cubic YMg(110)/cubic CaS(100) by ML-r²SCAN+rVV10 with HSE06 band edges (remark: this method failed a lab check) => ΦBn 0.3 eV
Im-3m Ta(110) on R-3m Th3N4(0001) by ML-r²SCAN+rVV10 with HSE06 band edges (remark: this method failed a lab check) => ΦBn 0.4 eV
hexagonal Ta4AlC3(0001)/orthorhombic MgTi2O5(110) by ML-r²SCAN+rVV10 with HSE06 band edges (remark: this method failed a lab check) => ΦBn 0.4 eV
cubic VH2(110)/chalcopyrite AgInTe2(001) by ML-r²SCAN+rVV10 with HSE06 band edges (remark: this method failed a lab check) => ΦBn 0.5 eV
cubic VN(100)/zircon-type YVO4(100) by ML-r²SCAN+rVV10 with HSE06 band edges (remark: this method failed a lab check) => ΦBn 0.3 eV
tetragonal Zr9S2(001)/orthorhombic Sb2S3(100) by ML-r²SCAN+rVV10 with HSE06 band edges (remark: this method failed a lab check) => ΦBn 0.7 eV
fcc Pt(110)/orthorhombic AgCuS(010) by ML-r²SCAN+rVV10 with HSE06 band edges (remark: this method failed a lab check) => ΦBn 0.7 eV
CsCl-type LiTl(110)/cubic SiGe(110) by ML-r²SCAN+rVV10 with HSE06 band edges (remark: this method failed a lab check) => ΦBn 0.8 eV
fcc Ag(111)/β-Mg2V2O7(001) by ML-r²SCAN+rVV10 with HSE06 band edges (remark: this method failed a lab check) => ΦBn 0.4 eV
Pm-3m NdB6(111) on P42/nmc ZrO2(001), fit 2 by ML-r²SCAN+rVV10 with HSE06 band edges (remark: this method failed a lab check; 4f levels left out) => ΦBn 1.0 eV
hexagonal Mo2GaC(0001)/hexagonal SrP(10-10) by ML-r²SCAN+rVV10 with HSE06 band edges (remark: this method failed a lab check) => ΦBn 0.2 eV
cubic LaNi2(111)/rhombohedral RbTmO2(0001) by ML-r²SCAN+rVV10 with HSE06 band edges (remark: this method failed a lab check; 4f levels left out) => ΦBn 4.2 eV